Predictions of a model fitted to DFT for possibly hypothetical materials (not simulated directly)

Formula & Symmetry & System & Functional & Remark & Result \\
\hline
Sc$_{3}$In contact to CdTe (110) & - & - & ML-r2SCAN & - & energy per unit interface area -0.66 J/m² \\
R-3c Ni3C(01-12) on Fddd Sc2S3(111) & - & - & ML-r2SCAN+rVV10 & this method failed a lab check & work of separation (WoS) 1.94 J/m² \\
tetragonal BaTiO$_{3}$ (210) with a δ-ZnCl$_{2}$ (110) overlayer & - & - & ML-r2SCAN+rVV10 with HSE06 band edges & - & hole barrier from ZnCl$_{2}$ into BaTiO$_{3}$ -1.07 eV \\
junction between SiGe (Ge content 3.125%) and InAlP (In content 18.75%), pseudomorphic on Si$_{0.5}$Ge$_{0.5}$(001) & - & - & ML-HSE06 with spin–orbit coupling & this method failed a lab check & hole barrier from Si$_{0.96875}$Ge$_{0.03125}$ into In$_{0.1875}$Al$_{0.8125}$P 0.65 eV \\
OsPt on amorphous SiO2 & - & - & ML-r2SCAN & a learned potential made the glass; this method failed a lab check & gate electrode EWF 4.92 eV \\
triclinic NH$_{4}$PO$_{2}$F$_{2}$ & No. 2 & - & ML-r2SCAN+rVV10, averaged at 300 K & - & average hole effective mass 11.4 m0 \\
tetragonal KBe$_{4}$P$_{3}$ & No. 123 & P interstitial ($\mathrm{P_{i}}$), under the most favorable growth conditions for the defect & ML-r2SCAN with HSE06 band edges & further charges may be stable & formation energy with the Fermi level at midgap 3.00 eV \\
1L-SnS/Re (0001) & - & - & ML-r2SCAN+rVV10 & - & ideal work of separation (unrelaxed) 2.66 J/m² \\
triclinic Ca$_{2}$Al$_{2}$ZnInF$_{12}$ & No. 2 & - & ML-HSE06 & - & estimated bandgap energy 2.78 eV \\
Y2TiO5 & C2/c & - & ML-r2SCAN & - & low-frequency dielectric constant 22.3 \\
Y12PaTiCuO23 & I23 & - & ML-r2SCAN, averaged at 300 K, over all directions & - & average hole effective mass 18.0 m0 \\
Sr2CaB2Te5F13 & Ibam & - & ML-r2SCAN & - & plasma energy ħω_p 2.49 eV \\
rhombohedral InSb$_{3}$S$_{6}$ & No. 160 & - & ML-r2SCAN+rVV10 & - & heat of formation -0.38 eV per atom \\
Ru(0001) on TiO2-ended BaTiO3(001) (cubic perovskite structure) & - & - & ML-r2SCAN+rVV10 with HSE06 band edges & - & Φ$_{Bn}$ 0.16 eV \\
triclinic P$_{14}$H$_{13}$PbO$_{6}$ & No. 2 & - & ML-r2SCAN+rVV10 & - & valence-band hole effective mass 3.20 m0 \\
monoclinic CsSn$_{3}$(SeO$_{3}$)$_{2}$F$_{6}$ & No. 4 & - & ML-r2SCAN+U and HSE06 & - & high-frequency dielectric constant 2.88 \\
TaN (11$\bar{2}$0) (P$\bar{6}$2m)/cubic InSb (110) contact & - & - & ML-r2SCAN+rVV10 with HSE06 band edges & this method failed a lab check & Φ$_{Bn}$ -0.08 eV \\
tetragonal AlHfSbO$_{6}$ (110) & No. 102 & - & ML-r2SCAN & - & VBM depth below vacuum 7.70 eV \\
I dissolved in Ag at 550 K & - & - & ML-r2SCAN & - & free energy of grain boundary segregation -0.64 eV \\
fcc Al (111)/orthorhombic ZnSiN$_{2}$ (120) contact & - & - & ML-r2SCAN+rVV10 with HSE06 band edges & this method failed a lab check & Φ$_{Bn}$ 2.04 eV \\
tetragonal TbCuCH$_{2}$ & No. 75 & - & ML-r2SCAN & - & room-temperature resistivity 17.0 μΩ·cm \\
amorphous Fe65B23Ni9W3 & - & - & ML-r2SCAN & a learned potential made the glass & formation energy E$_{f}$ 0.02 eV per atom \\
monoclinic CaAg$_{2}$InF$_{8}$ & No. 10 & - & ML-r2SCAN & - & estimated bandgap energy 0.00 eV \\
amorphous Ba0.9Sc0.1O1.05 on 4H-SiC & - & - & ML-r2SCAN with hybrid band edges & a learned potential made the glass; this method failed a lab check & electron barrier from 4H-SiC into Ba$_{0.9}$Sc$_{0.1}$O$_{1.05}$ -0.41 eV \\
glassy Si–Sr–B–O (22.2 at.% Si, 13.4 at.% Sr, 2.7 at.% B and 61.8 at.% O) & - & - & ML-r2SCAN with HSE06's shift & a learned potential made the glass; this method failed a lab check & estimated E$_{g}$ (Tauc) 6.25 eV \\
glassy GeTeSe (atomic ratio Ge:Te:Se = 23:47:30) & - & - & ML-r2SCAN+rVV10 & a learned potential made the glass & Young's modulus (Y) 17.3 GPa \\
rhombohedral Sb$_{2}$Sn$_{3}$Te$_{6}$ & No. 166 & - & ML-r2SCAN and r2SCAN+rVV10 & - & low-frequency dielectric constant 204 \\
amorphous Ge58H42 at 1.704 g/cm³ & - & - & ML-r2SCAN & a learned potential made the glass & zero-frequency dielectric constant 12.7 \\
tetragonal YCu$_{2}$Ga$_{2}$ (001) & No. 139 & - & ML-r2SCAN & - & work function 3.10 eV \\
fcc Au (100)/trigonal PtS$_{2}$ (0001) contact & - & - & ML-r2SCAN+rVV10 with HSE06 band edges & this method failed a lab check & Φ$_{Bn}$ 0.45 eV \\
tetragonal MgAl$_{2}$FeIr$_{3}$Pd$_{2}$ & No. 107 & - & ML-r2SCAN & - & G 94 GPa \\
cubic Y$_{4}$PdAl & No. 216 & - & ML-r2SCAN & - & G 26.4 GPa \\